# Surrogate-model predictions for possibly hypothetical materials (not first-principles results)

formula  symmetry  system  theory  remark  result
ThIn6Ag2  #164  -  ML-HSE06  -  estimated VBM–CBM gap 0.00 eV
PtHfO4  #31  interstitial oxygen  ML-r²SCAN with HSE06 band edges  further charges may be stable  charge-state transition level (0/-) referenced to the VBM 1.82 eV
SrZnW3O8  Cmcm  -  ML-r²SCAN+U  -  ε(0) 14.3
SrHfSe3  #62  -  ML-r2SCAN  -  average LTC at room temperature excluding isotope scattering, from r2SCAN Boltzmann transport calculations 1.62 W/m·K
Ca2ZnO3  #36  substitutional lithium on the calcium site  ML-r²SCAN with HSE06 band edges  further charges may be stable  charge-state transition level (0/-) referenced to the VBM 1.13 eV
PrCuHg  #189  -  ML-r2SCAN  -  ħω_p 3.54 eV
SrZnBe2(BO3)2H2  #147  -  ML-HSE06  -  ε(0) 8.8
Hf3Si2 on CdSe(10-10)  -  -  ML-r2SCAN  -  γ_int 0.17 J/m2
Nd2Hf2O5S2  #139  for T = 300 K  ML-r2SCAN  -  phonon thermal conductivity of the isotopically pure crystal 8.6 W/m·K
CsPbBi  #62  -  ML-r2SCAN  without LO-TO splitting  maximum zone-center phonon frequency (no LO-TO splitting) 145 cm-1
Zn4Tl2P3I5  #25  (010) face  ML-r2SCAN  -  IP 5.47 eV
Ti2Ga on an aluminum antimonide (110) substrate  -  -  ML-r²SCAN with HSE06 band edges  this method failed a lab check  electron injection barrier 0.82 eV
Mg3Cu3AlSi2  #36  (112) face  ML-r2SCAN  -  surface energy σ 1.11 J/m2
CeMnTeO6  P-31c  -  ML-r²SCAN+U+rVV10  -  bulk modulus B_0 141 GPa
Hf14Zr5Pb8C5  #44  -  ML-r2SCAN  -  ΔH_f -0.54 eV atom⁻¹
platinum silicide on a 3C-SiC(001) substrate  -  -  ML-r²SCAN with HSE06 band edges  this method failed a lab check  electron injection barrier 0.60 eV
Pd3P on AlP(110)  -  -  ML-r²SCAN with HSE06 band edges  this method failed a lab check  electron injection barrier 0.85 eV
amorphous boron lithium oxide (Li/(B+Li) = 0.28)  -  -  ML-r²SCAN+rVV10  a learned potential made the glass  mass per unit volume 2.10 g/cm³
Na5Gd4C4O16F  C2/m  -  ML-r²SCAN and HSE06  -  ε(0) 11.2
Pnma CuSbS2(001) on Fm-3m SrO(100), fit 2  -  -  ML-r²SCAN+rVV10 with HSE06 band edges  -  VBO (CuSbS2 relative to SrO) 0.68 eV
InGaS3  Cmc21  V on Ga's site  ML-DD-RSH-CAM  further charges may be stable  charge-state transition level (+/0) referenced to the VBM 0.60 eV
nickel(111) coating on TiO2-terminated barium titanate (001) (cubic perovskite structure)  -  -  ML-r²SCAN+rVV10 with HSE06 band edges  -  electron injection barrier 0.14 eV
palladium(100)–WSi2N4 monolayer interface  -  -  ML-r²SCAN+rVV10  -  ideal work of separation (unrelaxed) 0.71 J/m2
MgSiP2  #122  -  ML-r²SCANh  -  ε(0) 9.7